Machine-learning estimates, not calculations

* W(110) on MoB2(10−14) (rhombohedral MoB2 structure): ML-predicted r2SCAN+rVV10 (remark: this method has passed no lab check, and failed one on pairs that react) work of separation 4.51 J m-2
* Im-3m Fe(110) on P63/mmc Nb2GaC(10-10): ML-predicted r2SCAN+rVV10 work of separation 2.63 J m-2
* Fm-3m ZrC(100) on Pnma NiGe(001): ML-predicted r2SCAN+rVV10 work of separation 2.14 J m-2
* P63/mmc InGaO3(0001) on Pnma AlO2H(100): ML-predicted r2SCAN+rVV10 work of separation 0.66 J m-2
* Au(110)/Na₂Se(110) interface: ML-predicted r2SCAN+rVV10 (remark: this method failed a lab check: work of separation) work of separation 0.96 J m-2
* TaRuSb(110)/Na₂PtO₂(001) interface: ML-predicted r2SCAN+rVV10 work of separation 1.27 J m-2
* TaP(001)/Fe(110) interface: ML-predicted r2SCAN+rVV10 work of separation 4.45 J m-2
* YP(100)/IrO₂(110) interface: ML-predicted r2SCAN+rVV10 work of separation 2.02 J m-2
* Pt(100)/CoGa₃(111) interface: ML-predicted r2SCAN+rVV10 work of separation 4.26 J m-2
* La₄Ti₃O₁₂(101̄4)/Ta₃N₅(110) interface: ML-predicted r2SCAN+rVV10 work of separation 1.73 J m-2
* MgCu₂(111)/Ta₂AlC(0001) interface: ML-predicted r2SCAN+rVV10 work of separation 4.31 J m-2
* CoAl(110) on CaF2(110) (fluorite structure): ML-predicted r2SCAN+rVV10 (remark: this method failed a lab check: a work of adhesion's change between two substrates) work of separation 0.58 J m-2
* AgAlSe₂(101)/AgAlO₂(101̄0) interface: ML-predicted r2SCAN+rVV10 work of separation 1.02 J m-2
* RhTe(101̄0)/Zr₃O(0001) interface: ML-predicted r2SCAN+rVV10 work of separation 3.24 J m-2
* P63/mmc NiSb(0001) on Pm-3m TbHg(111): ML-predicted r2SCAN+rVV10 work of separation 2.96 J m-2
* AgCuS(010)/MgGeP₂(001) interface: ML-predicted r2SCAN+rVV10 work of separation 1.4 J m-2
* CaGeN₂(110)/Ca₂Si(001) interface: ML-predicted r2SCAN+rVV10 work of separation 1.35 J m-2
* LaCd(100)/CuAl(001) interface: ML-predicted r2SCAN+rVV10 work of separation 2.78 J m-2
* Pm-3m Ti3AlN(111) on Fm-3m Pt(111): ML-predicted r2SCAN+rVV10 work of separation 5.87 J m-2
* Pm-3m YAg(110) on Pnma BaI2(100): ML-predicted r2SCAN+rVV10 (remark: this method failed a lab check: work of separation) work of separation 0.69 J m-2
* monoclinic MoO₂(010)/BaAg₅(112̄1) interface: ML-predicted r2SCAN+rVV10 work of separation 1.13 J m-2
* Zr(101̄0)/PtS₂(0001) interface: ML-predicted r2SCAN+rVV10 (remark: this method failed a lab check: work of separation) work of separation 2.98 J m-2
* ScSe(100)/Ba₂ZrS₄(001) interface: ML-predicted r2SCAN+rVV10 (remark: this method failed a lab check: work of separation) work of separation 0.69 J m-2
* Ru(0001) on top of ruthenium diboride-type RuB₂(210): ML-predicted r2SCAN+rVV10 (remark: this method has passed no lab check, and failed one on pairs that react) work of separation 4.26 J m-2